CBi in Fmmm, No. 69
functional: ML-r2SCAN+rVV10
ΔEf: 0.18 eV per atom

In0.5Al0.1875Ga0.3125As–In0.5Al0.375Ga0.125As heterointerface, (001) orientation, at the in-plane lattice constant of In0.4375Al0.5625As0.375P0.625
functional: ML-HSE06+SOC
remark: this method failed a lab check
barrier height for holes going from In0.5Al0.1875Ga0.3125As to In0.5Al0.375Ga0.125As: 0.10 eV

trigonal SrMg2Sb2(10-11) on cubic ZnGa2O4(111)
functional: ML-r2SCAN+rVV10 with HSE06 band edges
barrier height for holes going from SrMg2Sb2 to ZnGa2O4: 3.74 eV

TmHgSn in P63mc, Hg and Sn on each other's sites, charge: 0
functional: ML-r2SCAN
ΔE for site exchange of a nearby atom pair: 0.58 eV

CaIn2Te2Se2 in Cccm, No. 66
functional: ML-r2SCAN and r2SCAN+rVV10
static dielectric constant ε0: 16.7

Cu2Al2TeSe3 in C2, I on Se's site, in the growth that favours it most
functional: ML-r2SCAN with HSE06 band edges
remark: further charges may be stable
defect formation enthalpy with the Fermi energy at midgap: 1.60 eV

KDy2H2S2 in P6_3/mmc, No. 194, (10-10) surface plane
functional: ML-r2SCAN
surface energy σ: 0.66 J m-2

PaZrTc2 in P4
functional: ML-r2SCAN
estimated VBM–CBM gap: 0.00 eV